These calculated values have been blurred a little, so none is exact

According to approximate r2SCAN, migration of interstitial Mg in GeO2 (P3121) (α-quartz, charge +2) has an activation energy for migration (along [0 0 1]) of 0.57 eV.